Surrogate-model predictions

ML-estimated r2SCAN+rVV10 predicts that TmTl(111) (Pm3̄m) deposited on LaH₂(111) (Fm3̄m) has a work of separation of 1.5 J/m².
ML-estimated r2SCAN+rVV10 gives NbN(101̄0) (P6̄m2) deposited on BaPd(111) (Cmcm) a work of separation of 1.76 J/m².